Estimates, from a fitted model

For each compound: ML-estimated lattice thermal conductivity [W/mK]; ML-estimated bulk modulus B [GPa]
Zn0.01In2Te1.3S0.7Se is 0.90, 26.3
Ca0.2Sr0.8GeO3 (Pnma) is 3.17, 165
Mo1.04Fe0.96As is 7.5, 194
CoNbGe is 13.8, 204
Ag2SiS3 is 0.376, 54
InCu3S6 is 3.45, 66
Sb2SeCo is 4.50, 93
SrHg2Sb2 is 0.77, 42.1
FeAs2Te (#204) is 4.76, 75
Ni3Cd2P is 3.09, 133
Os12Zr2P7 is 6.6, 277